Estimates, from a fitted model

# ML-estimated room-temperature thermal conductivity [W/mK]
NaAgSe (sodium silver selenide) 0.78
Hg0.98Zn0.02Te 1.43
ZrSBi$_{0.9}$Sb$_{0.1}$ 4.89
TiIrAs (titanium iridium arsenide) 10.7
Nd$_3$Al$_5$O$_{12}$ (neodymium aluminum oxide) 8.3
BiCl$_6$NaRb$_2$ 0.51
Zn2STe 5.2
Ni$_2$(BO$_3$)(OH) 5.8
Cr0.9Al0.1Se 1.70
In$_7$S$_{10}$ (indium sulfide) 2.45
PbFCl-type CeOBr 2.45
Mn$_3$Ge$_2$Te$_6$ 1.60
orthorhombic ZrCrP (zirconium chromium phosphide) (Pnma) 7.6
AgSbWS$_4$ 0.75
NiSb$_3$ (nickel antimonide) 21.3
YbMg3FeNi2Hg 22.9